Crystal	Space group	Theory	Remark	Result
SrSn	Cmcm	ML-r²SCAN	-	bulk modulus B$_0$ 35.6 GPa
GaAs$_{1-x}$P$_x$ (x = 0.625)/In$_{0.125}$Al$_{0.75}$Ga$_{0.125}$P heterojunction on GaAs(001)	-	ML-HSE06 + SOC	this method failed a lab check	barrier height for holes going from the first layer to the second layer 0.61 eV